According to ML-DFT (r2SCAN), La4Co17B3 (space group P6/mmm) has a B_0 of 136 GPa. According to ML-DFT (r2SCAN), Ba2Ta3Be3Zn7Ni2 (space group P-421m) has a shear modulus G of 35 GPa. At the ML-HSE06 + spin-orbit coupling level, the InxGa1−xAs (x = 0.375)/GaAs heterojunction, pseudomorphic on InP(001) (remark: this method failed a lab check) shows a barrier height for electrons going from In0.375Ga0.625As to GaAs of 0.2 eV. At the ML-DFT (r2SCAN) level, the BaCuInP2 (10-1) surface (space group C2/m) shows an IP of 3.6 eV. According to ML-RPBE, the Ca16Ag12Sn2Ir (010) surface (space group P21/c) has a DFT-RPBE adsorption energy E_ads of S of -2.4 eV. According to ML-r²SCAN+rVV10, 1L Sb2Te3 in contact with IrO2 (110) has an energy per unit area to separate the interface into unrelaxed slabs of 1.4 J m⁻². At the ML-r²SCAN+rVV10 level, the (10-2) surface of InGa2S4 (space group P1) (from the bulk band edges) shows an IP of 6.3 eV. According to ML-DFT (r2SCAN), the Dy2Si3Pt6N (10-1) surface (space group C2/m) has an E_vac − E_F of 4.3 eV.